Surrogate-model predictions

crystal & space group & case & method & result \\
\hline
bixbyite In2O3 & - & first-neighbour pair formed by H at an interstitial site and Br at a site normally held by O & ML-estimated HSE06 & pair binding energy at total charge +2 -0.29 eV \\
zinc-blende BN & - & C on N's site next to interstitial F & surrogate HSE06 & binding energy with pair and constituents neutral 2.96 eV \\
bulk 2H-WSe2 & - & nearest-neighbor pair of an extra, interstitial cobalt atom and aluminum in place of one tungsten atom & surrogate HSE06 & pair binding energy (Al_W(-1) + Co_i(+1) → Al_W–Co_i(0)) 0.73 eV \\
InGaZnO4 & P2/m & nearest-neighbour configuration of the Li interstitial and a single Nb atom replacing In, an ordered alloy & ML-predicted HSE06 & pair binding energy at total charge +3 -0.56 eV \\
α-quartz SiO2 & P3221 & P on O's site next to a vacancy of Si & ML-predicted HSE06 & binding energy with the Fermi level at the valence band's top 11.7 eV \\
rutile SnO2 & P42/mnm & nearest-neighbor pair of a fluorine interstitial and substitutional aluminum on the tin sublattice & ML-estimated HSE06 & binding energy of the +1 complex 0.93 eV \\
hafnon, HfSiO4 & - & vacancy of O next to a vacancy of Si & surrogate HSE06 & reaction energy gain for v_O(+2) + v_Si(-2) → v_O–v_Si(0) 4.93 eV \\
wurtzite GaN & - & Si at a Ga site beside a Ba_Ga substitution & ML-estimated HSE06 & binding energy evaluated at the valence band's top 0.12 eV \\
cubic ZnTe & - & one F atom in place of a host Te atom directly beside a single Ga atom replacing Te & ML-HSE06 & binding energy when E_F lies at mid-gap 0.73 eV \\
wurtzite AlN & P63mc & I on N's site next to Ti on Al's site & ML-predicted HSE06 & complex binding energy, I_N(0) + Ti_Al(0) → I_N–Ti_Al(0) 1.32 eV \\
zinc-blende GaSb & - & single Sc atom replacing Ga directly beside a single Sb vacancy & ML-estimated HSE06 & binding energy for E_F pinned at the valence band's top 0.49 eV \\
bulk 2H-MoS2 & - & first-neighbour pair formed by La at a site normally held by Mo and W substituting for Mo & ML-predicted HSE06 & binding energy (positive if they attract) (La_Mo(-1) + W_Mo(0) → La_Mo–W_Mo(-1)) -0.02 eV \\